Machine-learning estimates for materials that may not exist:

Task: estimate the ML-r2SCAN result for the (110) surface of Ca2PN3 (space group Cmc21).
Answer: VBM depth below vacuum 3.6 eV

Task: estimate the ML-r2SCAN result for a (10-1) slab of YSc2Ge6BiTe12 (space group P-1).
Answer: VBM depth below vacuum 4.9 eV

Q: What does ML-r2SCAN give for a (10-10) slab of strontium zinc oxide (SrZnO2) (space group P3_121)?
A: The VBM depth below vacuum is 4.3 eV.

Q: What does ML-r2SCAN give for a (010) slab of MoGaO5 (space group P2_1/c)?
A: The VBM depth below vacuum is 7.8 eV.

Q: What does ML-r2SCAN+rVV10 give for a (0001) slab of CaTl2O2 (space group R-3m)?
A: The VBM depth below vacuum is 5.0 eV.

Q: What does ML-r2SCAN+rVV10 give for a (210) slab of LaLiH2O (space group Pnma)?
A: The VBM depth below vacuum is 4.9 eV.

Task: estimate the ML-r2SCAN result for a (010) slab of NdNa3I6 (space group C2/m) (remark: 4f levels left out).
Answer: VBM depth below vacuum 6.5 eV

Task: estimate the ML-r2SCAN result for a (11-22) slab of HfAl2S4 (space group P3m1).
Answer: VBM depth below vacuum 5.0 eV

Q: What does ML-r2SCAN+rVV10 give for a (01-12) slab of MgLi6Te4 (space group R-3m)?
A: The VBM depth below vacuum is 4.7 eV.

Q: What does ML-r2SCAN give for a (210) slab of AgBeSb (space group Pnma)?
A: The VBM depth below vacuum is 4.7 eV.

Task: estimate the ML-r2SCAN result for a (010) slab of monoclinic zinc tungstate.
Answer: VBM depth below vacuum 7.5 eV

Task: estimate the ML-r2SCAN result for a (31-2) slab of Ga6Cd2S11 (space group C2).
Answer: VBM depth below vacuum 6.4 eV

Q: What does ML-r2SCAN give for the (100) surface of LiHF2 (space group Pa-3)?
A: The VBM depth below vacuum is 9.1 eV.

Task: estimate the ML-r2SCAN result for a (010) slab of ZrPbO4 (space group P2/c).
Answer: VBM depth below vacuum 7.2 eV

Q: What does ML-r2SCAN+U give for a (01-1) slab of RaCaNiP2O8 (space group P-1)?
A: The VBM depth below vacuum is 6.3 eV.

Q: What does ML-r2SCAN+rVV10 give for a (10-10) slab of potassium orthovanadate (K3VO4) (space group P6_3)?
A: The VBM depth below vacuum is 4.3 eV.

Task: estimate the ML-r2SCAN result for a (11-20) slab of MnMgO2 (space group P3m1).
Answer: VBM depth below vacuum 4.1 eV

Q: What does ML-r2SCAN+U give for a (10-2) slab of Co5O9 (space group P-1)?
A: The VBM depth below vacuum is 6.7 eV.

Task: estimate the ML-r2SCAN result for a (1-10) slab of WMnMg2O6 (space group P-1).
Answer: VBM depth below vacuum 4.8 eV

Task: estimate the ML-r2SCAN result for a (110) slab of tin dioxide (SnO2) (space group Fd-3m).
Answer: VBM depth below vacuum 7.4 eV

Task: estimate the ML-r2SCAN+rVV10 result for a (213) slab of BiAu2K4As (space group Amm2).
Answer: VBM depth below vacuum 2.5 eV

Task: estimate the ML-r2SCAN+rVV10 result for a (010) slab of LaReO7Ti (space group Pca2_1).
Answer: VBM depth below vacuum 8.0 eV

Task: estimate the ML-r2SCAN+rVV10 result for a (104) slab of Ba2GeS4 (space group P2_1/c).
Answer: VBM depth below vacuum 5.0 eV

Task: estimate the ML-r2SCAN result for the (010) surface of Mg2TiGeN4 (space group Pc).
Answer: VBM depth below vacuum 4.8 eV

Task: estimate the ML-r2SCAN result for the (11-20) surface of InAl4As5 (space group R3m).
Answer: VBM depth below vacuum 5.5 eV

Q: What does ML-r2SCAN give for a (101) slab of Ac2HPO2 (space group Pbcm)?
A: The VBM depth below vacuum is 3.2 eV.

Task: estimate the ML-r2SCAN result for a (100) slab of W2B2O9 (space group P2_1/c).
Answer: VBM depth below vacuum 8.6 eV

Task: estimate the ML-r2SCAN result for a (2-1-13) slab of SnCa2AsS6O24 (space group R3).
Answer: VBM depth below vacuum 7.7 eV

Task: estimate the ML-r2SCAN result for a (100) slab of potassium oxopentachloromolybdate(V) (K2MoOCl5) (space group Pnma).
Answer: VBM depth below vacuum 6.3 eV

Task: estimate the ML-r2SCAN result for the (011) surface of C16H16O3 (space group P-1).
Answer: VBM depth below vacuum 5.4 eV

Task: estimate the ML-r2SCAN+rVV10 result for a (10-1) slab of Rb3Se2H (space group P2_1/c).
Answer: VBM depth below vacuum 3.0 eV

Task: estimate the ML-r2SCAN result for the (310) surface of Gd12GeO20 (space group I23).
Answer: VBM depth below vacuum 5.0 eV